# Output of a DFT surrogate for real and hypothetical materials

Q: What does ML-r2SCAN+rVV10 with HSE06 band edges give for the Pt₃Sn(111)/antifluorite-structured Na₂O(110) interface?
A: The electron barrier is 1.2 eV.

Q: What does ML-r2SCAN with HSE06's shift give for amorphous Si36As36Se23Te5 (remark: a learned potential made the glass; this method failed a lab check)?
A: The predicted Tauc gap is 1.5 eV.

Q: What does ML-r2SCAN+rVV10 give for cubic Na₃OCl(110) covered by monoclinic HfS₃(001) (remark: this method failed a lab check)?
A: The work of separation is 0.4 J/m².

Task: estimate the ML-r2SCAN result for amorphous manganese-iron-nitrogen (27 at.% Mn, 24 at.% Fe and 49 at.% N) (remark: a learned potential made the glass).
Answer: density 5.5 g/cm³

Task: estimate the ML-r2SCAN+rVV10 result for tetragonal Bi₂O₂Se(101) covered by cubic RbCaF₃(110) (remark: this method failed a lab check).
Answer: work of separation 0.6 J/m²

Task: estimate the ML-r2SCAN+rVV10 result for AcO₈PtTaZn₂ (space group P2).
Answer: formation energy -2.3 eV/atom

Task: estimate the ML-HSE06 result for amorphous silicon-arsenic-tellurium-selenium (12 at.% Si, 28 at.% As, 32 at.% Te and 28 at.% Se) (remark: a learned potential made the glass).
Answer: predicted gap without tail states 1.8 eV

Q: What does ML-r2SCAN give for ScPd on AlGaSb2(110)?
A: The interface energy is 0.2 J/m².

Q: What does ML-r2SCAN give for a-Si₂₉.₆Ta₄.₇Y₁.₈O₄₄.₈N₁₉.₂ (remark: a learned potential made the glass)?
A: The formation energy is -2.3 eV/atom.

Q: What does ML-r2SCAN give for a (20-21)-oriented surface of Pd₂Si₃Y (space group P6/mmm)?
A: The surface energy is 1.2 J/m2.

Task: estimate the ML-HSE06 + SOC result for an AlSb/Hg₀.₆₂₅Cd₀.₃₇₅S₀.₈₇₅Te₀.₁₂₅ heterostructure, coherently strained to (001)-oriented ZnTe (remark: this method failed a lab check).
Answer: hole barrier from the first layer into the second 0.7 eV

Q: What does an ML model of the study of adsorption in HSE06 (starting from r2SCAN's structures) give for a (1 1 0)-oriented surface of FeMoV₂ (space group Fm-3m)?
A: The adsorption energy of H by HSE06 is -1.0 eV.

Task: estimate the ML-HSE06 + SOC result for an AlₓGa₁₋ₓSb (x = 0.625)/GaAs₁₋ₓSbₓ (x = 0.5) heterostructure, coherently strained to (110)-oriented GaAs (remark: this method failed a lab check).
Answer: hole barrier from the first layer into the second 0.3 eV

Q: What does ML-RPBE give for the (10-17) surface of Cu11S9 (space group R3m)?
A: The adsorption energy of H by RPBE is -0.1 eV.

Task: estimate the ML-HSE06 result for amorphous tantalum-antimony-tellurium-sulfur (4 at.% Ta, 16 at.% Sb, 39 at.% Te and 41 at.% S) (remark: a learned potential made the glass).
Answer: predicted gap without tail states 1.4 eV

Task: estimate the ML-r2SCAN result for a (0 1 0)-oriented surface of As₄Ir₅Mg₂ (space group Fmmm).
Answer: surface energy 0.8 J/m2

Q: What does ML-r2SCAN+rVV10 give for AuLaSe₂ (space group Pbcm)?
A: The mean lattice thermal conductivity with one isotope of each element at 300 K by the Boltzmann equation in r2SCAN is 1.1 W/(m K).

Task: estimate the ML-r2SCAN result for NaSb₂Tc₃ (space group C2/m).
Answer: bulk modulus 55 GPa

Task: estimate the ML-HSE06 result for CaClCoO₆ (space group P312).
Answer: predicted band gap 3.9 eV

Task: estimate the ML-r2SCAN result for cobalt-titanium-boron amorphous alloy (78 at.% Co, 14 at.% Ti and 8 at.% B) (remark: a learned potential made the glass; the modulus is about 15% above a fully relaxed glass's).
Answer: Young's modulus 156 GPa

Q: What does ML-PBEsol give for a (01-18)-oriented surface of Al₆Ba₃Sc₂Zn₈ (space group R-3m)?
A: The surface energy is 0.9 J/m2.

Q: What does ML-r2SCAN give for zirconium-titanium-hafnium-silicon amorphous alloy (42 at.% Zr, 16 at.% Ti, 11 at.% Hf and 31 at.% Si) (remark: a learned potential made the glass)?
A: The density is 6.5 g/cm³.

Task: estimate the ML-r2SCAN result for a (10-12)-oriented surface of AuGdSn (space group P6₃/mmc).
Answer: work function 3.8 eV

Q: What does ML-r2SCAN with HSE06 band edges give for a Cl-on-O substitution in O₆P₂Pt (space group Pmna) (growth conditions giving the lowest defect formation energy) (remark: further charges may be stable)?
A: The formation energy with Fermi level in mid gap is 3.3 eV.